Estimated by a model fitted to DFT

formula & method & remark & result \\
\hline
I4/mmm TiGa3(101) on I-42d AgGaTe2(110) & ML-estimated r2SCAN+rVV10 & this method failed a lab check: work of separation & ideal work of separation (W_sep) 1.3 J m⁻² \\
Pm-3m CuAu3(111) on Fm-3m Co2MnSn(100) & ML-estimated r2SCAN+rVV10 & - & ideal work of separation (W_sep) 3.2 J m⁻² \\
Al (110) grown on Ga2Te5 (100) & ML-estimated r2SCAN+rVV10 & this method failed a lab check: work of separation & ideal work of separation (W_sep) 0.8 J m⁻² \\
Fm-3m LiBr(100) on R-3m B6O(10-11) & ML-estimated r2SCAN+rVV10 & - & ideal work of separation (W_sep) 0.9 J m⁻² \\
monoclinic HfZrO4 (10-2) [ferroelectric hafnia (210)] grown on BiGaO3 (001) & ML-estimated r2SCAN+rVV10 & - & ideal work of separation (W_sep) 1.6 J m⁻² \\
K(110) on TiSi2(010) (C54 structure) & ML-estimated r2SCAN+rVV10 & this method has passed no lab check, and failed one on pairs that react & separation work 1.1 J m⁻² \\
FePt (101) grown on Ge2As2Te5 (0001) & ML-estimated r2SCAN+rVV10 & this method failed a lab check: work of separation & ideal work of separation (W_sep) 1.4 J m⁻² \\
P213 RhSi(110) on Pbcn AlTaO4(010) & ML-estimated r2SCAN+rVV10 & this method failed a lab check: work of separation & ideal work of separation (W_sep) 1.1 J m⁻² \\
Fd-3m HfW2(111) on P-3m1 ZrTe2(0001) & ML-estimated r2SCAN+rVV10 & - & ideal work of separation (W_sep) 2.1 J m⁻² \\
Ima2 Sr2In2O5(100) on P63/mmc InGaO3(11-20) & ML-estimated r2SCAN+rVV10 & - & ideal work of separation (W_sep) 1.8 J m⁻² \\
Ti-terminated 211 MAX-structured Ti2AlC (0001) with a CuAu (101) overlayer & ML-estimated r2SCAN+rVV10 & this method has passed no lab check, and failed one on pairs that react & separation work 4 J m⁻² \\
YP (100) grown on Rh2P (110) & ML-estimated r2SCAN+rVV10 & - & ideal work of separation (W_sep) 1.8 J m⁻² \\